Estimated by a model fitted to DFT

With surrogate r2SCAN+rVV10, we obtain for Cu3Al (001) with a PdCoO2 (0001) overlayer a work of separation of 4.72 J/m^2.
Calculations on HfRu (110) with a fcc Co (110) overlayer with surrogate r2SCAN+rVV10 yield a work of separation of 4 J/m^2.
Calculations on P6/mmm HfB2(10-11) on R-3c LaAlO3(11-20) with surrogate r2SCAN+rVV10 (remark: this method failed a lab check: work of separation) yield a work of separation of 2.02 J/m^2.
With surrogate r2SCAN+rVV10, we obtain for Ta (110) with a TiSi2 (010) [Fddd] overlayer a work of separation of 4.12 J/m^2.
With surrogate r2SCAN+rVV10, we obtain for P41212 SiO2(001) on R-3c IrF3(10-14) a work of separation of 2.54 J/m^2.
With surrogate r2SCAN+rVV10, we obtain for La4Ti3O12 (10-14) with a Sr2TiO4 (001) overlayer a work of separation of 1 J/m^2.
With surrogate r2SCAN+rVV10, we obtain for Rh(111) on HfGeO4(112) (scheelite structure) (remark: this method failed a lab check: a work of adhesion's change between two substrates) a work of separation of 2 J/m^2.
With surrogate r2SCAN+rVV10, we obtain for AuSn4 (010) with a MgAu (100) overlayer a work of separation of 1.5 J/m^2.
Calculations on LuVO4 (100) with a β-W (111) overlayer with surrogate r2SCAN+rVV10 (remark: this method failed a lab check: work of separation) yield a work of separation of 2.04 J/m^2.
Calculations on TiSi2 (001) [Fddd] with an YCo5 (0001) overlayer with surrogate r2SCAN+rVV10 yield a work of separation of 5.19 J/m^2.
With surrogate r2SCAN+rVV10, we obtain for tetragonal HfO2 (100) with a LiBr (100) overlayer a work of separation of 0.92 J/m^2.
With surrogate r2SCAN+rVV10, we obtain for Ti2O (10-10) with a Ta2C (10-10) overlayer a work of separation of 8.69 J/m^2.
Calculations on PrHg (110) with a Pb (100) overlayer with surrogate r2SCAN+rVV10 yield a work of separation of 1.33 J/m^2.
Calculations on NaYS2 (10-14) with an AlGaAs2 (001) [zincblende (100)] overlayer with surrogate r2SCAN+rVV10 yield a work of separation of 0.78 J/m^2.
With surrogate r2SCAN+rVV10, we obtain for Hf3Si2 (110) with a PdCoO2 (0001) overlayer a work of separation of 5.95 J/m^2.
With surrogate r2SCAN+rVV10, we obtain for hexagonal GaN (11-20) with a TiO2 (101) [I41/amd] overlayer a work of separation of 0.94 J/m^2.